{"compound": "Ca3Ta on amorphous SiO2", "method": "ML-DFT-r2SCAN", "remark": "a learned potential made the glass", "unrelaxed work of separation [J/m²]": 3.09}